Machine-learning estimates for real and hypothetical materials (not simulated directly).

* amorphous P14Zr8Se78: ML-r²SCAN with HSE06's shift (remark: a learned potential made the glass; this method failed a lab check) predicted Tauc gap 1.50 eV
* a-Nb₀.₆₂Si₀.₂La₀.₁₈O₂.₂₂: ML-r²SCAN with HSE06's shift (remark: a learned potential made the glass; this method failed a lab check) predicted Tauc gap 4.39 eV
* a-Ga₅₅S₃₄Te₁₁: ML-r²SCAN with HSE06's shift (remark: a learned potential made the glass; this method failed a lab check) predicted Tauc gap 1.27 eV
* a-Ge₂₅Sb₄₄Si₃₁: ML-r²SCAN with HSE06's shift (remark: a learned potential made the glass; this method failed a lab check) predicted Tauc gap 0.40 eV
* a-As₆₅Ta₁₃Te₂₂: ML-r²SCAN with HSE06's shift (remark: a learned potential made the glass; this method failed a lab check) predicted Tauc gap 0.99 eV
* a-Si₀.₆Zr₀.₂₃Al₀.₁₇O₁.₉₁₅: ML-r²SCAN with HSE06's shift (remark: a learned potential made the glass; this method failed a lab check) predicted Tauc gap 5.82 eV
* a-Zr₀.₅₅Ta₀.₄₂Si₀.₀₃O₂.₂₁: ML-r²SCAN with HSE06's shift (remark: a learned potential made the glass; this method failed a lab check) predicted Tauc gap 4.84 eV
* amorphous In8Se92: ML-r²SCAN with HSE06's shift (remark: a learned potential made the glass; this method failed a lab check) predicted Tauc gap 1.32 eV
* a-Si₀.₃₈Ba₀.₂₆Pb₀.₁₈Al₀.₁₈O₁.₄₇: ML-r²SCAN with HSE06's shift (remark: a learned potential made the glass; this method failed a lab check) predicted Tauc gap 4.21 eV
* a-Ge₄Se₉Te₈₇: ML-r²SCAN with HSE06's shift (remark: a learned potential made the glass; this method failed a lab check) predicted Tauc gap 0.51 eV
* a-As₄S₈₆Se₁₀: ML-r²SCAN with HSE06's shift (remark: a learned potential made the glass; this method failed a lab check) predicted Tauc gap 2.30 eV
* a-Si₀.₅₂Hf₀.₄₈O₂: ML-r²SCAN with HSE06's shift (remark: a learned potential made the glass; this method failed a lab check) predicted Tauc gap 6.02 eV
* a-Hf₀.₈₂La₀.₁₈OxNy (N/(N+O) = 0.1): ML-r²SCAN with HSE06's shift (remark: a learned potential made the glass; this method failed a lab check) predicted Tauc gap 4.32 eV
* a-Sb₂₃Se₅₉Ta₁₈: ML-r²SCAN with HSE06's shift (remark: a learned potential made the glass; this method failed a lab check) predicted Tauc gap 1.50 eV
* a-Ge₆Si₁₅Te₇₉: ML-r²SCAN with HSE06's shift (remark: a learned potential made the glass; this method failed a lab check) predicted Tauc gap 0.76 eV
* a-Ga₂₀S₂₈Se₁₄Si₃₈: ML-r²SCAN with HSE06's shift (remark: a learned potential made the glass; this method failed a lab check) predicted Tauc gap 1.56 eV